Estimated by a model fitted to DFT

| Compound | Space group | System | Theory | Remark | Result |
|---|---|---|---|---|---|
| α-Al2O3 | - | Sn atom occupying an Al site next to a vacant Al site | ML-HSE06 | - | Fermi-level-dependent binding energy at the valence band's top -0.48 eV |
| SiC | P63mc | S migration by the vacancy mechanism, 4H, on C's site, paired with a vacancy of C, charge 0 | ML-estimated HSE06 | - | diffusion barrier 3.94 eV |
| monoclinic HfO2 | P21/c | first-neighbour pair formed by a single Be atom replacing Hf and a single La atom replacing Hf | ML-HSE06 | shallow levels aren't counted | transition level above valence band (+1/0) 0.49 eV |
| wurtzite AlN | - | H atom at an interstitial site beside Cd replacing an Al atom | estimated HSE06 | - | binding energy for Cd_Al(-1) + H_i(-1) → Cd_Al–H_i(-2) -0.34 eV |